# Surrogate-model predictions for real and hypothetical materials (not simulated directly)

[ML-r2SCAN meta-GGA] Hf5Ge2Si2 in Pnma, (201) surface: specific surface energy = 1.9 J/m²
[ML-r2SCAN meta-GGA] Sc3RhSi2 in Pnma, orthorhombic, (100) slab: specific surface energy = 1.5 J/m²